At the ML-DFT (r2SCAN) level, V at infinite dilution in face-centered cubic palladium shows a dissolution energy from the elemental solute of -1.54 eV.
At the ML-DFT (r2SCAN) level, a neutral Ir vacancy in Rh3IrAl4 (Pmmm) (Ir-rich) shows an E_form of 1.88 eV.